Surrogate-model predictions

formula; functional; remark; work of separation W_sep [J/m2]
molybdenum(111)/tin monosulfide (100) interface; ML-estimated r2SCAN+rVV10; this method failed a lab check: work of separation; 2.55
tin(100) in contact with zinc fluoride (100); ML-estimated r2SCAN+rVV10; this method has passed no lab check, and failed one on pairs that react; 0.32